Surrogate-model predictions

ML-estimated r2SCAN+rVV10 run on orthorhombic Si2N2O(010) with an orthorhombic As2O5(110) overlayer finished: work of separation = 2.03 J/m²